formula	symmetry	case	functional	remark	result
Pnnm FeP2(101) on F-43m ZnS(100)	-	-	ML-r2SCAN+rVV10 with HSE06 band edges	-	VBO (FeP2 − ZnS) 0.90 eV
double-layer CrTe2	-	-	ML-r2SCAN+rVV10	this method failed a lab check	W_sep 0.509 J/m²
Ga0.5625In0.4375As–In0.375Ga0.625As0.4375P0.5625 heterointerface grown on GaSb(001)	-	-	ML-HSE06+SOC	this method failed a lab check	CBO (In0.375Ga0.625As0.4375P0.5625 − In0.4375Ga0.5625As) 0.27 eV
RhHg7As16	#1	-	ML-r2SCAN+rVV10	-	ΔHf 0.09 eV per atom
interface between Sn(100) and Ca-terminated CaZrO3(010)	-	-	ML-r2SCAN+rVV10	this method failed a lab check	ideal work of separation 0.71 J/m²
Sr2HfZrO6	#14	-	ML-DFT (r2SCAN)	without LO-TO splitting	highest Γ-point phonon frequency 804 cm-1
Rb3NbO(CO3)(O2)2	#8	-	ML-DFT (r2SCAN)	-	static dielectric constant 7.1
Mn5Ge3(10-10)/KO(010) interface	-	-	ML-r2SCAN+rVV10	this method failed a lab check	ideal work of separation 0.80 J/m²
CrSnTaO6	#102	-	ML-hybrid DFT (HSE06)	-	high-frequency dielectric constant ε∞ 4.59
Pnma Ru2Si(100) on P4/mbm KAlF4(102)	-	-	ML-r2SCAN+rVV10	this method failed a lab check	ideal work of separation 0.54 J/m²
HgGe2Si2O7	#2	-	ML-hybrid DFT (HSE06)	-	estimated bandgap energy 4.08 eV
CdIn4HgS8	#227	-	ML-DFT (r2SCAN)	without LO-TO splitting	highest Γ-point phonon frequency 341 cm-1
Sr2IrBe	#160	-	ML-DFT (r2SCAN)	-	Drude plasma frequency 3.54 eV
BaScS2F	P4/mmm	-	ML-DFT (r2SCAN)	-	mh* 0.62 m_0
Hf3Th6Nb3Sb6P2	Immm	-	ML-DFT (r2SCAN)	-	B0 111 GPa
TaCo3NiW4N	#6	-	ML-DFT (r2SCAN)	-	B0 300 GPa
Dy3Ni6As5	Cmmm	(310) surface	ML-r2SCAN+rVV10	-	electron work function 4.08 eV
CsAl3MoO8	#174	300 K	ML-DFT (r2SCAN)	-	lattice contribution to thermal conductivity in the isotopically pure limit 3.12 W m⁻¹ K⁻¹
C6H12HgI2O4	#14	-	ML-r2SCAN+rVV10	-	electron band mass 1.27 m_0
As4Te3S3(11-20) surface	#160	-	ML-RPBE	-	energy of nitrogen adsorption with the revised Perdew–Burke–Ernzerhof (RPBE) functional 1.64 eV
Sc18Mo2SeO36(0001) surface	#147	-	ML-DFT (r2SCAN)	-	surface energy per unit area 0.87 J/m²
Hf4Pb2C3	P-6m2	-	ML-DFT (r2SCAN)	-	B0 120 GPa
CaAgSb(010) surface	#62	from the bulk band edges	ML-DFT (r2SCAN)	-	ionisation energy 3.60 eV
NiAl2Te4	#166	phosphorus-for-nickel substitution	ML-hybrid DFT (HSE06)	further charges may be stable	(+1/0) donor level above the valence band 0.73 eV